Machine-learning estimates, not calculations

surrogate HSE06 predicts that a palladium atom occupying a carbon site beside carbon at a silicon site in 3C-SiC (F-43m) has an energy lowering upon pairing, C_Si(0) + Pd_C(0) → C_Si–Pd_C(0) of 2.35 eV. surrogate HSE06 gives the 1NN complex of one Sr atom in place of a host Hf atom with the Cr interstitial in monoclinic HfO2 a defect-pair binding energy for Sr_Hf(-2) + Cr_i(+2) → Sr_Hf–Cr_i(0) of 1.42 eV. ML-predicted HSE06 predicts that the 1NN complex of the P-on-C substitution with an interstitial H atom in diamond has a binding energy (positive if they attract) (P_C(+1) + H_i(-1) → P_C–H_i(0)) of 1.49 eV. surrogate HSE06 predicts that the nearest-neighbour configuration of Be on the Si sublattice and a single Cu atom replacing Si in silicon has a pair binding energy for a Fermi level at the conduction band's bottom of -0.17 eV. ML-estimated HSE06 predicts that Sn replacing a Zr atom next to the Zr vacancy in monoclinic ZrO2 has a binding energy of the complex formed via Sn_Zr(0) + v_Zr(-1) → Sn_Zr–v_Zr(-1) of 0.26 eV. ML-HSE06 gives the Cl_i-Li_i complex in zinc-blende GaSb a binding energy (positive if they attract) (Cl_i(-1) + Li_i(+1) → Cl_i–Li_i(0)) of 0.5 eV. ML-predicted HSE06 gives a carbon atom occupying an aluminum site paired with a phosphorus atom occupying an aluminum site in corundum (Al2O3) a binding energy, neutral complex from neutral partners of 2.81 eV. surrogate HSE06 gives a nearest-neighbor pair of Sr substituting for In and Mg at an In site in bixbyite In2O3 (Ia-3) a fixed-charge binding energy for Mg_In(0) + Sr_In(+1) → Mg_In–Sr_In(+1) of 1.23 eV. estimated HSE06 predicts that Fe substituting for Zn paired with Hf at a site normally held by Zn at nearest-neighbour distance in wurtzite ZnO has a binding energy evaluated at the conduction band's bottom of 0.2 eV. ML-HSE06 predicts that a complex of Si substituting for O and substitutional S on the O site at nearest-neighbour separation in β-Ga2O3 has an energy gain upon S_O(0) + Si_O(+2) → S_O–Si_O(+2) of 0.65 eV. estimated HSE06 predicts that a nearest-neighbor pair of tungsten in place of one gallium atom and phosphorus substituting for nitrogen in hexagonal GaN has a complex binding energy with E_F at the conduction band's bottom of 0.56 eV. surrogate HSE06 gives As on O's site next to C on Sn's site in rutile SnO2 a binding energy (positive if they attract) (between neutral defects) of 2.16 eV.